Estimated by a model fitted to DFT

β-DyH2(111)/hexagonal ZrB2(0001) stack; ML-estimated r²SCAN+rVV10; work of separation (WoS) 3.13 J m-2
hexagonal Ti2GaC(0001)/cubic ThO2(111) stack; ML-estimated r²SCAN+rVV10 (remark: this method failed a lab check: work of separation); work of separation (WoS) 2.02 J m-2
tetragonal PdHg(101)/orthorhombic AlGaN2(010) [wurtzite (10-10)] stack; ML-estimated r²SCAN+rVV10 (remark: this method failed a lab check: work of separation); work of separation (WoS) 1.79 J m-2
P63/mcm Sc5Si3(0001) on Immm Sr2PdO3(001); ML-estimated r²SCAN+rVV10 (remark: this method failed a lab check: work of separation); work of separation (WoS) 1.89 J m-2
cubic BaNbO3(110)/InSe(0001) [P6_3/mmc] stack; ML-estimated r²SCAN+rVV10 (remark: this method failed a lab check: work of separation); work of separation (WoS) 0.44 J m-2
C49 ZrSi2(021)/tetragonal FePt(101) stack; ML-estimated r²SCAN+rVV10; work of separation (WoS) 3.32 J m-2
orthorhombic Cr3C2(001)/anti-K2NiF4-type Ca4P2O(001) stack; ML-estimated r²SCAN+rVV10 (remark: this method failed a lab check: work of separation); work of separation (WoS) 1.8 J m-2
pyrite-type PtAs2(110)/cubic Ca3BiN(110) stack; ML-estimated r²SCAN+rVV10; work of separation (WoS) 1.15 J m-2